Estimates, from a fitted model

# ML-estimated a-axis lattice constant [Å]
NiNb$_{2.85}$Ta$_{0.15}$Se$_6$ (space group P6$_3$22) = 5.938
O5PtSm2Sr (space group P4/mbm) = 6.96
YCo$_{4.9}$Rh$_{0.1}$ (space group P6/mmm) = 5.357
Os$_2$Mn$_2$O$_7$ (space group Fd-3m) = 8.85
CoNiSn$_4$ (space group I4/mcm) = 6.189
CaNGe (space group P6/mmm) = 3.780
ZnHfF$_6$ (space group R-3) = 5.488
LuInO2 (space group Fm-3m) = 3.885